Rough figures, taken from calculations and perturbed at random.

When Ga on Ge's site next to S on Ge's site in diamond-cubic Ge (Fd-3m) is treated with approximate HSE06, the binding energy Eb (positive if bound) for neutral pair from neutral constituents is 0.92 eV.
Using approximate r2SCAN with HSE06 band edges, we find that the p-type SBH for an IrSi contact on Si(100), with Ag segregation (remark: this method failed its lab check) is about 0.79 eV.
Approximate r2SCAN | Si_Hf–N_O in orthorhombic hafnium dioxide (HfO2) (Pca2_1) | binding energy Eb (positive if bound) for N_O (q = +1) + Si_Hf (q = 0) ⇌ (N_O-Si_Hf) (q = +1) | 1.6 eV
Density functional theory with approximate HSE06 puts the binding energy Eb (positive if bound) for N_O (q = 0) + N_O (q = +2) ⇌ (N_O-N_O) (q = +2) for N_O–N_O in bixbyite yttrium(III) oxide at about 3.90 eV.
For Na interstitial migration in monoclinic aluminium oxide (Al2O3) (C2/m, θ-phase, q = +1), we find the approximate r2SCAN upper-bound migration barrier for 3D percolation to be 1.7 eV.
The entry for BiOCl on TiNBr records the approximate r2SCAN+rVV10 with HSE06 band edges conduction band lineup (BiOCl measured from TiNBr) as 0.83 eV.
If approximate r2SCAN+rVV10 with HSE06 band edges is used for HfSe2 on ZrS2, the resulting conduction band lineup (HfSe2 measured from ZrS2) is about 0.3 eV.
When an interfacial S_Ge or S_Si defect in the Ge/Si(110) heterostructure (1.59×10¹⁴ atoms/cm²) is treated with approximate r2SCAN, the energy of segregation from the silicon interior to the interface is -0.22 eV.
At the approximate r2SCAN+rVV10 with HSE06 band edges level, the valence band lineup (PtS2 measured from SnS) for SnS/PtS2 bilayer (remark: this method failed a lab check: barrier for holes) is about -1.03 eV.
Question: For a Σ5(210) grain boundary in Ir with O in hole 2 and F for its roomy atom and B for its tight atom, in a 2-fold cell, what is the average segregation energy per defect in approximate LDA (Quantum ESPRESSO, on a learned potential's structure)? Answer: about -0.91 eV.
Next is Sn substituting for Al or Ga at the Al0.5Ga0.5As/GaAs(001) interface (1.56×10¹⁴ atoms/cm²), where approximate HSE06 puts the interfacial segregation energy relative to bulk GaAs at about -0.08 eV.
